1. ScMnZn [Imma], neutral Mn vacancy, Mn-rich: ML-r2SCAN energy of formation 1.4 eV
2. Zr2FeSi2 [Immm], neutral Zr vacancy, Zr-rich: ML-r2SCAN energy of formation 3.9 eV
3. Th₃Sc₃Zr₄Pt₇Ge₃Pb₇Sn₃ [R3m], neutral missing Sn atom (VSn), Sn-rich regime: ML-r2SCAN+rVV10 energy of formation 3.9 eV
4. TiS₅ [Cmcm], neutral missing Ti atom (VTi), Ti-rich regime: ML-r2SCAN+rVV10 energy of formation 6.4 eV